At the ML-r2SCAN+rVV10 with HSE06 band edges level, P-3m1 SrMg2As2(0001) on R-3m RbPrSe2(10-11) (remark: 4f levels left out) shows a valence offset (film less substrate) of 1.51 eV.